compound & space group & system & theory & remark & result \\
\hline
monoclinic Lu₁₂AgNb₃O₂₈(101) slab & No. 3 & - & ML-DFT-r2SCAN & - & surface energy 1.07 J/m2 \\
hexagonal Nd₃AgSiS₇ & No. 173 & silicon self-interstitial, at the chemical potential limit most favorable to the defect & ML-r2SCAN with HSE06 band edges & further charges may be stable & formation energy with Fermi level in mid gap 2.89 eV \\